Estimates from a network trained on simulations (not first-principles results):

Crystal	Method	Remark	Threshold voltage shift ΔVth [V]
amorphous SiO2/HfO2 stack with an oxide layer whose cations are 50% bismuth and 50% thulium	ML-r²SCAN	a learned potential made the glass; this method failed a lab check; the HfO2 is largely crystalline	-0.520